1. R-3m KHoS2(10-11) on I-42d AgAlS2(110): ML-r2SCAN+rVV10 with HSE06 band edges (remark: 4f levels left out) valence band offset (film relative to the substrate) 0.14 eV